Formula	Symmetry	Method	Result
UMnC2	Pnma	ML-r²SCAN, quasi-harmonic to first order	r²SCAN orientation-averaged coefficient of linear thermal expansion at 300 K 7.6 ppm/°C
BaNi4P2	P42/mnm	ML-r²SCAN, quasi-harmonic to first order	r²SCAN orientation-averaged coefficient of linear thermal expansion at 300 K 14.1 ppm/°C
Ac2BF	P-1	ML-r²SCAN, quasi-harmonic to first order	r²SCAN orientation-averaged coefficient of linear thermal expansion at 300 K 13.1 ppm/°C
K4LiNb5O15	Pm	ML-r²SCAN, quasi-harmonic to first order	r²SCAN orientation-averaged coefficient of linear thermal expansion at 300 K 11.3 ppm/°C
VFe6Si10Ni9Ru	P-6m2	ML-r²SCAN, quasi-harmonic to first order	r²SCAN orientation-averaged coefficient of linear thermal expansion at 300 K 10.8 ppm/°C
TaPt	P4/nmm	ML-r2SCAN meta-GGA	mean linear CTE at 300 K 7.0 ppm/°C
Lu2Zr2O7	C2/m	ML-r²SCAN, quasi-harmonic to first order	r²SCAN orientation-averaged coefficient of linear thermal expansion at 300 K 1.1 ppm/°C
K4BN2Cl	Pmm2	ML-r²SCAN, quasi-harmonic to first order	r²SCAN orientation-averaged coefficient of linear thermal expansion at 300 K 27.4 ppm/°C
CdSrAlTaO6	F-43m	ML-r²SCAN, quasi-harmonic to first order	r²SCAN orientation-averaged coefficient of linear thermal expansion at 300 K 8.0 ppm/°C
Y2Rh5P2	P4/mmm	ML-r2SCAN meta-GGA	mean linear CTE at 300 K 9.5 ppm/°C
Zr2TiO6	Pbcn	ML-r²SCAN, quasi-harmonic to first order	r²SCAN orientation-averaged coefficient of linear thermal expansion at 300 K 7.5 ppm/°C
CsMg12In10B14	C222	ML-r²SCAN, quasi-harmonic to first order	r²SCAN orientation-averaged coefficient of linear thermal expansion at 300 K 15.0 ppm/°C
HfTaC2	P63/mmc	ML-r²SCAN, quasi-harmonic to first order	r²SCAN orientation-averaged coefficient of linear thermal expansion at 300 K 5.4 ppm/°C
La2Y4In3Ru5	Imma	ML-r²SCAN, quasi-harmonic to first order	r²SCAN orientation-averaged coefficient of linear thermal expansion at 300 K 9.9 ppm/°C
Sr7HgTe7	P4/nmm	ML-r²SCAN, quasi-harmonic to first order	r²SCAN orientation-averaged coefficient of linear thermal expansion at 300 K 15.3 ppm/°C
YIn4Ga3O12	Cm	ML-r²SCAN, quasi-harmonic to first order	r²SCAN orientation-averaged coefficient of linear thermal expansion at 300 K 5.9 ppm/°C
RaO	Fm-3m	ML-r²SCAN, quasi-harmonic to first order	r²SCAN orientation-averaged coefficient of linear thermal expansion at 300 K 15.6 ppm/°C
Ba2Mg8Mo3O19	Pna21	ML-r2SCAN meta-GGA	mean linear CTE at 300 K 10.8 ppm/°C
La2ZrN3	I4/mmm	ML-r²SCAN, quasi-harmonic to first order	r²SCAN orientation-averaged coefficient of linear thermal expansion at 300 K 9.2 ppm/°C
TaHgO3	Pnma	ML-r2SCAN meta-GGA	mean linear CTE at 300 K 5.8 ppm/°C
Sc4V5Ga2Te12	P4/mmm	ML-r²SCAN, quasi-harmonic to first order	r²SCAN orientation-averaged coefficient of linear thermal expansion at 300 K 14.1 ppm/°C
ScMo3N2C2	P3m1	ML-r²SCAN, quasi-harmonic to first order	r²SCAN orientation-averaged coefficient of linear thermal expansion at 300 K 5.3 ppm/°C
Sc2InAlTe4	I-4	ML-r²SCAN+rVV10, quasi-harmonic to first order	r²SCAN orientation-averaged coefficient of linear thermal expansion at 300 K 10.7 ppm/°C
MgGe2O5	Pbam	ML-r²SCAN, quasi-harmonic to first order	r²SCAN orientation-averaged coefficient of linear thermal expansion at 300 K 7.6 ppm/°C